| Compound | Symmetry | System | Functional | VBM depth below vacuum [eV] |
|---|---|---|---|---|
| SrBiSe₂F | P4/nmm | (111) facet, from the bulk band edges | ML-hybrid DFT (HSE06) | 5.10 |
| HfF4 | Fd-3m | (100) surface, from the bulk band edges | ML-hybrid DFT (HSE06) | 12.03 |